{"formula": "orthorhombic BaBr2(100) deposited on orthorhombic Bi2SiO5(100)", "xc": "ML-r2SCAN+rVV10 with HSE06 band edges", "band offset VBM(BaBr2) − VBM(Bi2SiO5) [eV]": 0.67}
{"formula": "orthorhombic ScAlN2(110) [wurtzite (10-10)] deposited on rhombohedral CaSnF6(11-20)", "xc": "ML-r2SCAN+rVV10 with HSE06 band edges", "band offset VBM(ScAlN2) − VBM(CaSnF6) [eV]": 5.01}
{"formula": "F-43m GaP(110) on Pa-3 RuS2(100)", "xc": "ML-r2SCAN+rVV10 with HSE06 band edges", "band offset VBM(GaP) − VBM(RuS2) [eV]": 0.68}
{"formula": "Pmna PdP2O6(210) on P63/mmc CaAgP(10-10)", "xc": "ML-r2SCAN+rVV10 with HSE06 band edges", "band offset VBM(PdP2O6) − VBM(CaAgP) [eV]": -2.24}
{"formula": "cubic LiCl(100) deposited on tetragonal CuInS2(110)", "xc": "ML-r2SCAN+rVV10 with HSE06 band edges", "band offset VBM(LiCl) − VBM(CuInS2) [eV]": -2.92}
{"formula": "monoclinic BiVO4(010) deposited on trigonal SiO2(10-10), fit 2", "xc": "ML-r2SCAN+rVV10 with HSE06 band edges", "band offset VBM(BiVO4) − VBM(SiO2) [eV]": 1.51}
{"formula": "orthorhombic SiSe2(110) deposited on loellingite FeAs2(010)", "xc": "ML-r2SCAN+rVV10 with HSE06 band edges", "band offset VBM(SiSe2) − VBM(FeAs2) [eV]": -0.80}
{"formula": "cubic AlAs(110) deposited on tetragonal SnO(001)", "xc": "ML-r2SCAN+rVV10 with HSE06 band edges", "band offset VBM(AlAs) − VBM(SnO) [eV]": -0.55}
{"formula": "R-3m RbNdS2(10-11) on Fd-3m Si(100), fit 3", "xc": "ML-r2SCAN+rVV10 with HSE06 band edges", "remark": "4f levels left out", "band offset VBM(RbNdS2) − VBM(Si) [eV]": -1.72}
{"formula": "R-3c AlF3(10-14) on Cm AlGa3N4(010) [wurtzite (11-20)]", "xc": "ML-r2SCAN+rVV10 with HSE06 band edges", "band offset VBM(AlF3) − VBM(AlGa3N4) [eV]": -4.64}
{"formula": "tetragonal Pb2ZrTiO6(100) [perovskite (110)] deposited on orthorhombic MgSiN2(100)", "xc": "ML-r2SCAN+rVV10 with HSE06 band edges", "band offset VBM(Pb2ZrTiO6) − VBM(MgSiN2) [eV]": -0.31}
{"formula": "Ruddlesden-Popper Ca3Ti2O7(100) deposited on cubic Si(100), fit 2", "xc": "ML-r2SCAN+rVV10 with HSE06 band edges", "band offset VBM(Ca3Ti2O7) − VBM(Si) [eV]": -3.35}
{"formula": "antiperovskite K3AuO(100) deposited on tetragonal Ba4As2O(001)", "xc": "ML-r2SCAN+rVV10 with HSE06 band edges", "band offset VBM(K3AuO) − VBM(Ba4As2O) [eV]": -0.77}
{"formula": "orthorhombic AlInN2(110) [wurtzite (10-10)] deposited on cubic AgCl(100)", "xc": "ML-r2SCAN+rVV10 with HSE06 band edges", "band offset VBM(AlInN2) − VBM(AgCl) [eV]": 0.07}
{"formula": "cubic PbSe(110) deposited on hexagonal MoS2(0001)", "xc": "ML-r2SCAN+rVV10 with HSE06 band edges", "band offset VBM(PbSe) − VBM(MoS2) [eV]": 0.86}
{"formula": "rhombohedral MgTiO3(10-14) deposited on cubic SrO(100)", "xc": "ML-r2SCAN+rVV10 with HSE06 band edges", "band offset VBM(MgTiO3) − VBM(SrO) [eV]": -2.01}
{"formula": "C2/c BiVO4(010) on P-62m CaP(10-10)", "xc": "ML-r2SCAN+rVV10 with HSE06 band edges", "band offset VBM(BiVO4) − VBM(CaP) [eV]": -2.61}
{"formula": "cubic AlP(110) deposited on cubic ZrO2(111)", "xc": "ML-r2SCAN+rVV10 with HSE06 band edges", "band offset VBM(AlP) − VBM(ZrO2) [eV]": 2.51}
{"formula": "P-3m1 SrMg2Sb2(0001) on R-3m B6As(10-11)", "xc": "ML-r2SCAN+rVV10 with HSE06 band edges", "band offset VBM(SrMg2Sb2) − VBM(B6As) [eV]": 1.17}
{"formula": "tetragonal BaMoO4(101) deposited on antiperovskite Sr3BiN(110)", "xc": "ML-r2SCAN+rVV10 with HSE06 band edges", "band offset VBM(BaMoO4) − VBM(Sr3BiN) [eV]": -5.13}
{"formula": "cubic Si(100) deposited on cubic GaAs(100), fit 2", "xc": "ML-r2SCAN+rVV10 with HSE06 band edges", "band offset VBM(Si) − VBM(GaAs) [eV]": 0.00}
{"formula": "tetragonal ZnGeAs2(110) deposited on monoclinic LuNbO4(110)", "xc": "ML-r2SCAN+rVV10 with HSE06 band edges", "band offset VBM(ZnGeAs2) − VBM(LuNbO4) [eV]": 2.92}
{"formula": "orthorhombic GeAsSe(001) deposited on orthorhombic BaPdS2(110)", "xc": "ML-r2SCAN+rVV10 with HSE06 band edges", "band offset VBM(GeAsSe) − VBM(BaPdS2) [eV]": -1.16}
{"formula": "cubic RbCl(110) deposited on orthorhombic OsP2(101)", "xc": "ML-r2SCAN+rVV10 with HSE06 band edges", "band offset VBM(RbCl) − VBM(OsP2) [eV]": -3.14}
{"formula": "orthorhombic Ca2Si(100) deposited on tetragonal Ba2CaWO6(001)", "xc": "ML-r2SCAN+rVV10 with HSE06 band edges", "band offset VBM(Ca2Si) − VBM(Ba2CaWO6) [eV]": 4.00}
{"formula": "cubic GeTe(110) deposited on proustite Ag3AsS3(11-20)", "xc": "ML-r2SCAN+rVV10 with HSE06 band edges", "band offset VBM(GeTe) − VBM(Ag3AsS3) [eV]": 0.74}
{"formula": "hexagonal MoS2(0001) deposited on kesterite Cu2ZnSnS4(100)", "xc": "ML-r2SCAN+rVV10 with HSE06 band edges", "band offset VBM(MoS2) − VBM(Cu2ZnSnS4) [eV]": 0.76}
{"formula": "Pnma Ca2GeO4(010) on P21 Te2O5(001)", "xc": "ML-r2SCAN+rVV10 with HSE06 band edges", "band offset VBM(Ca2GeO4) − VBM(Te2O5) [eV]": 0.26}
{"formula": "trigonal BaMg2Sb2(0001) deposited on CaWS4(001) [I41/a]", "xc": "ML-r2SCAN+rVV10 with HSE06 band edges", "band offset VBM(BaMg2Sb2) − VBM(CaWS4) [eV]": 2.17}
{"formula": "tetragonal CdGeAs2(101) deposited on tetragonal ScVO4(100)", "xc": "ML-r2SCAN+rVV10 with HSE06 band edges", "band offset VBM(CdGeAs2) − VBM(ScVO4) [eV]": 3.62}
{"formula": "P-4m2 HgCdTe2(100) [zincblende (110)] on P63/mmc YCuO2(11-22)", "xc": "ML-r2SCAN+rVV10 with HSE06 band edges", "band offset VBM(HgCdTe2) − VBM(YCuO2) [eV]": 0.87}
{"formula": "PbFCl-type LaSF(101) deposited on cubic GaAs(110)", "xc": "ML-r2SCAN+rVV10 with HSE06 band edges", "band offset VBM(LaSF) − VBM(GaAs) [eV]": -2.04}